These calculated values have been blurred a little, so none is exact

θ-Al2O3 (space group C2/m), Hf on Al's site next to Hf on Al's site; approximate HSE; pairing energy (> 0 is attractive) for (Hf(Al)-Hf(Al)) (q = +2) formed from Hf(Al) (q = +1) + Hf(Al) (q = +1): -0.11 eV
monoclinic hafnia, La dopant on a Hf site paired with an In dopant on a Hf site; approximate HSE (remark: the host may rearrange around In_Hf–La_Hf(0)); pairing energy (> 0 is attractive) for (In(Hf)-La(Hf)) (q = 0) formed from In(Hf) (q = 0) + La(Hf) (q = 0): 1.35 eV